Crystal & Symmetry & System & Method & E$_{form}$ [eV] \\
\hline
monoclinic Y$_{4}$RhSb & No. 11 & neutral Y vacancy, Y-rich conditions & ML-r2SCAN & 1.57 \\
orthorhombic Ca$_{2}$BiFeSe$_{5}$ & No. 62 & neutral Ca vacancy, Ca-rich conditions & ML-r2SCAN+rVV10 & 5.87 \\
ZrTi9Sn2Ir12 & P4/mmm & neutral Ir vacancy, Ir-rich & ML-r2SCAN & 1.16 \\
cubic Sc$_{2}$Cu & No. 227 & neutral Cu vacancy, Cu-rich conditions & ML-r2SCAN & 1.11 \\
orthorhombic Ca$_{9}$Te$_{2}$ & No. 36 & neutral Te vacancy, Te-rich conditions & ML-r2SCAN & 4.04 \\
tetragonal Na$_{2}$MgSnTe$_{4}$ & No. 111 & neutral Na vacancy, Na-rich conditions & ML-r2SCAN & 2.38 \\
rhombohedral NdTb$_{2}$O$_{5}$ & No. 166 & neutral O vacancy, O-rich conditions & ML-r2SCAN & 0.35 \\
tetragonal Sc$_{10}$Al$_{4}$O$_{3}$ & No. 139 & neutral O vacancy, O-rich conditions & ML-r2SCAN & 6.40 \\